Machine-learning estimates, not calculations

Calculations on a Ba_Hf substitution paired with interstitial nitrogen in monoclinic HfO2 with ML-estimated HSE06 yield a neutral complex dissociation energy of 3.23 eV.